Ga4 La3 Li3 Mn1 S13 (P42$_1$2, tetragonal) was studied in ML-r²SCAN and HSE06, where its low-frequency dielectric constant equals 13.2.